# Machine-learning estimates

Calculations on the (114) surface plane of P4 Rh4 Y3 in Immm, no. 71 with ML-DFT (r2SCAN) yield an E_vac − EF of 3.9 eV.
With ML-r2SCAN+rVV10, we obtain for amorphous In46Te32Ga17Sn5 oxide (remark: a learned potential made the glass) a ρ of 6.1 g/cm3.
Calculations on InGaP2(110) contacted by Cr3Ge with ML-DFT (r2SCAN) yield an energy per unit interface area of 1.5 J m⁻².
Calculations on ZrO2(100) (P4_2/nmc) covered by Dy(10-10) (P6_3/mmc) with ML-r2SCAN+rVV10 (remark: this method failed a lab check) yield a work of separation of 2.2 J m⁻².
With ML-DFT (r2SCAN), we obtain for amorphous magnesium silicon oxynitride (Mg0.5Si0.5O0.704N0.531) (remark: a learned potential made the glass) a low-frequency dielectric constant of 9.
With ML-r2SCAN+rVV10, we obtain for Br12 Gd1 In1 S2 Sn5 in C2, no. 5 an effective mass of electrons of 2.4 m_0.
With an ML model of the study of a defect (r2SCAN, against HSE06's band edges), we obtain for a Nb-for-W substitution in O3 W1 in Pnma, no. 62 (remark: further charges may be stable) a formation energy of the defect with the Fermi level at mid-gap, under growth conditions that favour it of 1.4 eV.
With ML-DFT (r2SCAN), we obtain for InGaAs2(110) contacted by Ni4B3 an energy per unit interface area of 1.2 J m⁻².
With ML-hybrid DFT (HSE06), we obtain for the (010) surface of Rb4MnSe2S8 in P-1 (from the bulk band edges) an ionisation energy of 4.6 eV.
With ML-r2SCAN with hybrid band edges, we obtain for an InGaSb2 channel with a Sc0.7Y0.3O0.91N0.39 dielectric (remark: a learned potential made the glass; this method failed a lab check) a CBO (Sc0.7Y0.3O0.91N0.39 minus InGaSb2) of 2.3 eV.
With ML-r2SCAN+rVV10 with HSE06 band edges, we obtain for Cu(001) on a pseudobrookite-structured Ta3N5(011) substrate an n-SBH of 0.1 eV.
Calculations on O5 Ru1 Sr3 in Pnnm, no. 58 with ML-DFT (r2SCAN) yield a formation energy from the elements of -2.4 eV per atom.